{"formula": "Pm-3m RbMnF3(100) on I4/mmm BaO2(001)", "xc": "ML-r2SCAN+rVV10", "remark": "this method failed a lab check", "interfacial work of separation [J/m²]": 0.77}
{"formula": "P63/mmc Tl(0001)/F-43m AlSb(111)A, fit 2", "xc": "ML-r2SCAN+rVV10", "remark": "this method failed a lab check", "interfacial work of separation [J/m²]": 0.82}
{"formula": "Pnma NdScO3(100)/Im-3m Mo(110)", "xc": "ML-r2SCAN+rVV10", "remark": "this method failed a lab check", "interfacial work of separation [J/m²]": 2.29}
{"formula": "P6/mmm SrPd5(0001)/P213 CoSi(111)", "xc": "ML-r2SCAN+rVV10", "remark": "this method failed a lab check", "interfacial work of separation [J/m²]": 4.06}
{"formula": "P21/c LaTaO4(100)/P42/mnm CoF2(100)", "xc": "ML-r2SCAN+rVV10", "remark": "this method failed a lab check", "interfacial work of separation [J/m²]": 0.90}
{"formula": "Fm-3m Cu(110)/C2/c Bi2Ti4O11(100)", "xc": "ML-r2SCAN+rVV10", "remark": "this method failed a lab check", "interfacial work of separation [J/m²]": 0.91}
{"formula": "I4/mmm Pt2Si(100)/P63mc GaN(11-20), fit 2", "xc": "ML-r2SCAN+rVV10", "remark": "this method failed a lab check", "interfacial work of separation [J/m²]": 1.96}
{"formula": "F-43m SiGe(110) on P63/mmc BaAgSb(0001)", "xc": "ML-r2SCAN+rVV10", "remark": "this method failed a lab check", "interfacial work of separation [J/m²]": 0.79}
{"formula": "Pnma LaYO3(100)/Pm-3m LaAlO3(110)", "xc": "ML-r2SCAN+rVV10", "remark": "this method failed a lab check", "interfacial work of separation [J/m²]": 2.99}
{"formula": "P63/mmc AuSn(10-10)/F-43m TaRuSb(110)", "xc": "ML-r2SCAN+rVV10", "remark": "this method failed a lab check", "interfacial work of separation [J/m²]": 2.04}
{"formula": "I-42d AgInS2(101)/I-42d CuBS2(101), fit 2", "xc": "ML-r2SCAN+rVV10", "remark": "this method failed a lab check", "interfacial work of separation [J/m²]": 0.90}
{"formula": "P63/mmc Er(0001) on F-43m SiC(111)A, fit 4", "xc": "ML-r2SCAN+rVV10", "remark": "this method failed a lab check", "interfacial work of separation [J/m²]": 4.71}
{"formula": "Fm-3m NaBr(110)/Fm-3m Pt(111)", "xc": "ML-r2SCAN+rVV10", "remark": "this method failed a lab check", "interfacial work of separation [J/m²]": 0.89}
{"formula": "Pm-3m CoGa(110)/F-43m GaAs(110), fit 2", "xc": "ML-r2SCAN+rVV10", "remark": "this method failed a lab check", "interfacial work of separation [J/m²]": 1.67}
{"formula": "Fm-3m InTe(110)/C2/c Li3TaO4(001)", "xc": "ML-r2SCAN+rVV10", "remark": "this method failed a lab check", "interfacial work of separation [J/m²]": 0.40}
{"formula": "I-42m Cu2CdSnTe4(101) on P4/nmm BaZrN2(001)", "xc": "ML-r2SCAN+rVV10", "remark": "this method failed a lab check", "interfacial work of separation [J/m²]": 0.82}
{"formula": "I-4 Cu2ZnGeTe4(001)/4H SiC(11-20)", "xc": "ML-r2SCAN+rVV10", "remark": "this method failed a lab check", "interfacial work of separation [J/m²]": 1.51}
{"formula": "P21/m PbTi3O7(001)/P6422 TaSi2(0001)", "xc": "ML-r2SCAN+rVV10", "remark": "this method failed a lab check", "interfacial work of separation [J/m²]": 1.75}
{"formula": "C2/c Cu6Sn5(100)/Pnma CaTiO3(010)", "xc": "ML-r2SCAN+rVV10", "remark": "this method failed a lab check", "interfacial work of separation [J/m²]": 0.93}
{"formula": "R-3m PtCoO2(0001)/Cmcm DyCl3(010)", "xc": "ML-r2SCAN+rVV10", "remark": "this method failed a lab check", "interfacial work of separation [J/m²]": 1.05}
{"formula": "P212121 KAs(010)/Pca21 HfO2(110)", "xc": "ML-r2SCAN+rVV10", "remark": "this method failed a lab check", "interfacial work of separation [J/m²]": 0.87}
{"formula": "F-43m InSb(110) on Pm-3m Sr3SnO(100), fit 2", "xc": "ML-r2SCAN+rVV10", "remark": "this method failed a lab check", "interfacial work of separation [J/m²]": 1.27}
{"formula": "Pm-3m ScF3(110)/Fm-3m CaS(100)", "xc": "ML-r2SCAN+rVV10", "remark": "this method failed a lab check", "interfacial work of separation [J/m²]": 0.77}
{"formula": "F-43m HoNiSb(110)/I4/mmm In(001)", "xc": "ML-r2SCAN+rVV10", "remark": "this method failed a lab check", "interfacial work of separation [J/m²]": 1.62}
{"formula": "Fm-3m Rb2Se(111)/Cmcm BaPdS2(010)", "xc": "ML-r2SCAN+rVV10", "remark": "this method failed a lab check", "interfacial work of separation [J/m²]": 0.44}
{"formula": "F-43m InSb(110)/Pm-3m CsPbF3(110)", "xc": "ML-r2SCAN+rVV10", "remark": "this method failed a lab check", "interfacial work of separation [J/m²]": 0.40}
{"formula": "R-3 NaBiO3(0001)/Pna21 ZnGeN2(010)", "xc": "ML-r2SCAN+rVV10", "remark": "this method failed a lab check", "interfacial work of separation [J/m²]": 0.82}
{"formula": "F-43m YNiBi(100)/C2/m Al2O3(100)", "xc": "ML-r2SCAN+rVV10", "remark": "this method failed a lab check", "interfacial work of separation [J/m²]": 0.71}
{"formula": "Pnma IrGe(011)/Fm-3m CaO(100)", "xc": "ML-r2SCAN+rVV10", "remark": "this method failed a lab check", "interfacial work of separation [J/m²]": 1.05}
{"formula": "P21/c Ba2Bi2O5(100)/R-3m HgIn(01-12)", "xc": "ML-r2SCAN+rVV10", "remark": "this method failed a lab check", "interfacial work of separation [J/m²]": 0.68}
{"formula": "R-3m RbDyS2(0001)/P63/mmc AlTi4N3(0001)", "xc": "ML-r2SCAN+rVV10", "remark": "this method failed a lab check", "interfacial work of separation [J/m²]": 0.31}
{"formula": "P4132 Ta3Al2C(100)/Fm-3m ZrB12(100)", "xc": "ML-r2SCAN+rVV10", "remark": "this method failed a lab check", "interfacial work of separation [J/m²]": 4.58}